Surrogate-model predictions (not first-principles results):

When a PbTiO₃/PbTi₀.₇₅Hf₀.₂₅O₃ heterostructure, pseudomorphic on SrTiO₃(001) is calculated with an ML model of a dielectric-dependent hybrid + spin-orbit coupling (remark: this method failed a lab check), the electron barrier from the first layer into the second is -0.02 eV.
We ran ML-r²SCAN+rVV10 with HSE06 band edges on 1L-GaTe on a Cd (0001) electrode (remark: this method failed a lab check) and found that its electron barrier is 0.36 eV.
When Al(111) on KCl(001) (rock salt structure) is calculated with ML-r²SCAN+rVV10 (remark: this method failed a lab check), the work of separation is 0.23 J/m².
We ran ML-r²SCAN+U+rVV10 on K₃NaMnCl₆ (R3̄c) and found that its shear modulus is 13.7 GPa.
When the anatase-structured TiO₂ (001)/Pd (111) interface is calculated with ML-r²SCAN+rVV10 with HSE06 band edges, the electron barrier is 0.67 eV.
We ran ML-r²SCAN+rVV10 on K₁₂AlBi₆O₁₆ (P1) and found that its bulk modulus is 30.2 GPa.
When Mg₅RhIr₆ (C2/m) is calculated with ML-DFT-r2SCAN, the formation energy is -0.31 eV/atom.
When MoCuO₂(AsO₄)·4H₂O (P4/n) is calculated with ML-r²SCAN and r²SCAN+rVV10, the static dielectric constant is 6.7.
When KSe3O6F (R-3) is calculated with ML-DFT-r2SCAN, the electronic permittivity is 3.11.
When Y₃Nb₆Bi₃Te₇S₃ (P3m1) is calculated with ML-DFT-r2SCAN, the bulk modulus is 47.4 GPa.
When interstitial silver diffusion in Al₃FeAg₄O₈ (Cm) (ion charge: 1, path: the easiest) is calculated with ML-r²SCAN on a learned potential's paths, the migration barrier is 0.07 eV.
We ran ML-r²SCAN+rVV10 with HSE06 band edges on CuMnAs (001) (P4/nmm)/Ga₂AsP (100) (P4̄m2) [zincblende (110)] (remark: this method failed a lab check) and found that its electron barrier is 1.11 eV.
When Sr₁₀Re₃Tc₃N₂O₃₆ (Pna2₁) is calculated with ML-DFT-r2SCAN, the hole mass is 28.2 m_e.
When non-crystalline germanium tin gallium oxide (Sn/(Ge+Sn+Ga) = 0.31, Ga/(Ge+Sn+Ga) = 0.16) is calculated with ML-r²SCAN+rVV10 (remark: a learned potential made the glass), the density is 5.01 g/cm³.
We ran ML-r²SCAN+rVV10 on non-crystalline WCaON (19.9 at.% W, 16.3 at.% Ca, 38.9 at.% O and 24.9 at.% N) (remark: a learned potential made the glass) and found that its Young's modulus is 70 GPa.
We ran ML-DFT-r2SCAN on bismuth silicon oxide(130) surface (I4̄) and found that its ionization potential is 5.08 eV.